Estimates, from a fitted model

Columns: ML-estimated bandgap [eV]; ML-estimated melting temperature [K]; ML-estimated highest zone-centre phonon frequency [cm⁻¹]; ML-estimated average atomic volume [Å³ per atom]
MnAuSe2Br | 1.53 896 260 25
Be0.33Zn0.67Se | 3.46 1594 501 21
CdAl1.8La0.2Se4 | 2.93 1414 375 26
BaV2Ni2MoO10 | 1.71 1602 946 12.8
Mg2Ge0.15Si0.85 | 0.78 1329 287 21
Sr4V2(Te2O7)3 | 2.90 1242 871 15.6
Ba0.3Mg0.7Ga2O4 | 4.77 1816 816 12.7
LiS7SiY3 | 2.97 1529 548 19.9
EuMg3SnF13 | 4.87 1228 649 12.6
Se5.94S0.06IrBr3 | 1.52 620 343 28
Sr10Cr6Ge16O51 | 3.09 1683 895 13.3
SrReH8.85F0.15 | 3.85 668 2165 9.7
Rb3Nd3P4S16 | 3.13 1163 571 26
KHf2TlS5 | 1.84 1441 364 25
GdZnSbO | 1.04 1644 399 19.9
TiCu3AgS4 | 1.65 1225 424 18.5
CsCoP4 | 0.92 1195 493 23
CeFeO3 | 1.72 2103 616 12.0
V2N0.94Br0.06P3O12 | 2.15 949 1424 13.1
In0.3Co1.7O3 | 1.23 1638 685 9.4
BeSbS3 | 2.13 929 595 22
Cu0.399Ag0.021Bi2Se3 | 0.63 938 180 27
Mg0.5Cu0.5O | 1.68 1874 581 9.6
Ba3Ni2O6 | 1.13 1677 599 15.0
monoclinic Ba3Ta2S9 (P21/c) | 2.05 1502 440 25
TlBiO2 | 2.11 960 498 19.7
TbGaS3 | 2.60 1395 388 22
Sr2Sb2Se3O1.92Br0.08 | 1.63 1154 604 24
triclinic V0.25As0.75Zn2BiO6 (P-1) | 2.83 1176 906 13.2
Te3.8W0.2O9 | 3.29 934 857 14.4
C3N | 2.83 1065 2009 11.2
TmBAs2 | 0.77 1644 651 18.2